Surrogate-model predictions

Crystal, Symmetry, Case, Theory, Remark, Result
rutile TiO2, -, nearest-neighbor pair of Ti on the O site and a K atom occupying a Ti site, surrogate HSE06, -, binding energy (positive if they attract) (Fermi level at the host's own trapped hole's level) -0.62 eV
bixbyite In2O3, -, lithium replacing an indium atom beside hafnium replacing an indium atom, estimated HSE06, -, stabilization energy of the pair in Hf_In(+1) + Li_In(-2) → Hf_In–Li_In(-1) 1.02 eV
zinc-blende AlAs, -, Hf_Al-V_As complex, ML-estimated HSE06, shallow levels aren't counted, ε(0/-1) referenced to the valence band edge 1.76 eV
GaSb, F-43m, "Mn(i)(0), zinc-blende", estimated r2SCAN, -, migration barrier 0.4 eV
α-GaN, -, Mn at a site normally held by Ga with the Mn-on-Ga substitution as its nearest neighbour, estimated HSE06, -, defect-pair binding energy for Mn_Ga(-1) + Mn_Ga(0) → Mn_Ga–Mn_Ga(-1) 0.46 eV
α-Al2O3, -, Be on Al's site next to Hf on Al's site, ML-predicted HSE06, -, binding energy (positive if they attract) (Be_Al(-1) + Hf_Al(-1) → Be_Al–Hf_Al(-2)) 0.08 eV
wurtzite AlN, -, Si atom occupying an Al site beside As on the N site, estimated HSE06, shallow levels aren't counted, "+3/+2 level, VBM-referenced 0.07 eV"
hexagonal La2O3, -, O at an interstitial site and substitutional C on the La site on neighbouring sites, surrogate HSE06, -, binding energy (Fermi level at the conduction band's bottom) -0.59 eV
wurtzite ZnO, P63mc, extra Li atom between lattice sites with an interstitial H atom as its nearest neighbour, ML-predicted HSE06, -, energy gain upon H_i(+1) + Li_i(+1) → H_i–Li_i(+2) -0.34 eV
m-HfO2, -, first-neighbour pair formed by Re occupying one Hf site and the P_Hf substitutional defect, ML-estimated HSE06, -, charge-conserving binding energy for P_Hf(+1) + Re_Hf(+3) → P_Hf–Re_Hf(+4) 0.22 eV
InGaZnO4, P2/m, "Al_Zn-Li_Ga complex, an ordered alloy", surrogate HSE06, -, binding energy (positive if they attract) (Al_Zn(+1) + Li_Ga(0) → Al_Zn–Li_Ga(+1)) 0.19 eV
"hafnon, HfSiO4", -, Al substituting for Hf adjacent to Ba at a site normally held by Si, ML-predicted HSE06, shallow levels aren't counted, +2/+1 charge-state transition energy above the VBM 0.2 eV
zinc-blende ZnSe, -, H at an interstitial site paired with an interstitial Cu atom at nearest-neighbour distance, surrogate HSE06, -, binding energy (positive if they attract) (Cu_i(+1) + H_i(-1) → Cu_i–H_i(0)) 1.02 eV
sinoite (Si2N2O), -, Mg_Si substitutional defect next to the Mg_Si substitutional defect, ML-HSE06, shallow levels aren't counted, ε(0/-1) referenced to the valence band edge 1.89 eV
molybdenite (MoS2), P63/mmc, tin in place of one molybdenum atom next to a fluorine atom at an interstitial site, ML-predicted HSE06, shallow levels aren't counted, charge transition level (-1/-2) below the conduction band minimum 0.75 eV
4H-SiC, -, substitutional Au on the C site as a nearest neighbour of C at an interstitial site, estimated HSE06, -, equilibrium binding energy at mid-gap 2.8 eV
zinc-blende InP, -, As on In's site next to Zr on In's site, ML-predicted HSE06, -, complex binding energy for total charge +1 0.24 eV
β-Ga2O3, -, nearest-neighbour configuration of substitutional Cl on the O site and the Na_i defect, ML-predicted HSE06, -, binding energy when E_F lies at mid-gap -0.34 eV
bulk hexagonal BN, -, C on N's site next to Zn on B's site, surrogate HSE06, shallow levels aren't counted, -1/-2 level relative to the VBM 3.95 eV
SnO2, -, "N(i) [-1], rutile", ML-predicted HSE06, -, kinetic barrier to long-range diffusion 1.48 eV
MgO, Fm-3m, "Sn on the Mg site paired with a Mg vacancy in charge state -2, rock-salt", estimated r2SCAN, -, migration barrier 2.47 eV
β-Si3N4, P63/m, Cr_i interstitial beside Mg in place of one Si atom, ML-HSE06, -, pair binding energy at total charge 0 3.12 eV
SiO2, P3221, "diffusing H interstitials carrying total charge +1, α-quartz", estimated r2SCAN, -, migration enthalpy 0.49 eV
LaAlO3, -, "Mo on interstitial sites, q = +1, rhombohedral", ML-HSE06, -, long-range migration barrier 1.87 eV
quartz-type GeO2, -, Si_O-Li_i complex, ML-HSE06, shallow levels aren't counted, transition level for 0/-1 relative to the VBM 3.7 eV
wurtzite BeO, -, first-neighbour pair formed by the C_O substitutional defect and a vacancy left by a missing Be atom, ML-predicted HSE06, shallow levels aren't counted, transition level above valence band (-2/-4) 5.87 eV
TiN, Fm-3m, "vacancy-mediated Ta diffusion, rock-salt, on N's site, paired with a vacancy of N", ML-r2SCAN, -, migration barrier 3.95 eV
bulk 2H-WSe2, -, complex of Re occupying one W site and a single W interstitial at nearest-neighbour separation, ML-estimated HSE06, -, binding energy associated with Re_W(+1) + W_i(+2) → Re_W–W_i(+3) -0.62 eV
zinc-blende SiGe, -, "extra Mn atom between lattice sites paired with the B-on-Ge substitution at nearest-neighbour distance, an ordered alloy", ML-estimated HSE06, shallow levels aren't counted, +1/0 ionization level above the VBM 0.54 eV
tungstenite (WS2), P63/mmc, extra Co atom between lattice sites next to a single Ga atom replacing W, estimated HSE06, shallow levels aren't counted, ε(0/-1) above the valence band maximum 0.14 eV
HfZrO4, Pc, "complex of Al in place of one Hf atom and Ti substituting for Zr, an ordered alloy", estimated HSE06, shallow levels aren't counted, thermodynamic -2/-3 level above the valence band 5.26 eV